Rb₃MnCrH₂Se₄O₁₇ (space group P-1) was studied in ML-DFT (r2SCAN), where its universal elastic anisotropy index equals 0.84.
Within ML-DFT (r2SCAN), Sc₃O₃N (space group P-6) is found to have a universal elastic anisotropy index of 0.243.
Within ML-DFT (r2SCAN), Ta₃WNi₂ (space group Fmm2) is found to have a universal elastic anisotropy index of 0.189.
Sr₂AgRhO₆ (space group I4/m) was studied in ML-DFT (r2SCAN), where its universal elastic anisotropy index equals 1.56.
Sr₂FeNiGe₄ (space group Amm2) was studied in ML-DFT (r2SCAN), where its universal elastic anisotropy index equals 0.29.
LaRuZn (space group P6₃/mmc) was studied in ML-DFT (r2SCAN), where its universal elastic anisotropy index equals 1.30.
Within ML-DFT (r2SCAN), LaRhCo (space group P4₂/m) is found to have a universal elastic anisotropy index of 0.97.
Within ML-DFT (r2SCAN), Ag₂Ga₂TeSe₃ (space group C2) is found to have a universal elastic anisotropy index of 0.91.
Within ML-DFT (r2SCAN), Ge2TeS (space group R-3m) is found to have a universal elastic anisotropy index of 1.21.
Within ML-DFT (r2SCAN), Nb₁₀MoIr₅ (space group P1) is found to have a universal elastic anisotropy index of 0.216.
Within ML-DFT (r2SCAN), Ti27CrTe7 (space group Fm-3m) is found to have a universal elastic anisotropy index of 0.50.
Zr4TiCN8 (space group P-3m1) was studied in ML-DFT (r2SCAN), where its universal elastic anisotropy index equals 4.6.
Nb₂TeSeS₂ (space group P2/c) was studied in ML-r2SCAN+rVV10, where its universal elastic anisotropy index equals 4.9.
Within ML-DFT (r2SCAN), Zn₁₂Al₁₄O₃₃ (space group I-4) is found to have a universal elastic anisotropy index of 0.35.
Zr₃Cu₃V₄ (space group Amm2) was studied in ML-DFT (r2SCAN), where its universal elastic anisotropy index equals 0.228.
Within ML-DFT (r2SCAN), YPt7Sn2P2 (space group I4/mmm) is found to have a universal elastic anisotropy index of 0.73.